Estimates from a network trained on simulations.

With ML-PBEsol, we obtain for Ba2Pt9Bi5Sb (C2) a shear modulus of 24.0 GPa.

With an ML model of the study of adsorption in HSE06+D4 (starting from r2SCAN's structures), we obtain for the TiCa3O5(101) surface (P4/mbm, no. 127) an adsorption energy of CH3 by HSE06+D4 of 0.97 eV.